# Estimates from a network trained on simulations for possibly hypothetical materials

We ran ML-r2SCAN+rVV10 on BaSr₂Te₃ in P3̄m1, no. 164 and found that its electron mass (in the ab plane) is 0.36 m_e.

When AgAl₂Cr₃S₈ in R3m, no. 160 is calculated with ML-DFT-r2SCAN, the electron mass (in the ab plane) is 0.82 m_e.

When Ag₂TeI₄ in I4/m, no. 87 is calculated with ML-r2SCAN+rVV10, the electron mass (in the ab plane) is 0.75 m_e.

We ran ML-r2SCAN+U on Ta₂NiCoO₆ in R3̄, no. 148 and found that its electron mass (in the ab plane) is 7.1 m_e.

We ran ML-DFT-r2SCAN on Ag₂BeSiS₄ in I4̄, no. 82 and found that its electron mass (in the ab plane) is 0.279 m_e.

When Li₂SrBe₂F₈ in R3̄m, no. 166 is calculated with ML-DFT-r2SCAN, the electron mass (in the ab plane) is 0.63 m_e.

When Rb2TlVS4 in I-42m is calculated with ML-r2SCAN+rVV10, the electron mass (in the ab plane) is 1.82 m_e.

We ran ML-r2SCAN+U on Gd₂MgFeO₆ in R3, no. 146 and found that its electron mass (in the ab plane) is 5.9 m_e.

When MgZr(BS3)2 in P42/m is calculated with ML-DFT-r2SCAN, the electron mass (in the ab plane) is 1.05 m_e.

When YCrSeO₆ in P3̄1c, no. 163 is calculated with ML-r2SCAN+U, the electron mass (in the ab plane) is 1.74 m_e.

We ran ML-DFT-r2SCAN on Na₂KPu₃O₁₂ in R3̄m, no. 166 and found that its electron mass (in the ab plane) is 1.76 m_e.

We ran ML-r2SCAN+rVV10 on C₁₂H₉O₃SbFe in R3c, no. 161 and found that its electron mass (in the ab plane) is 5.4 m_e.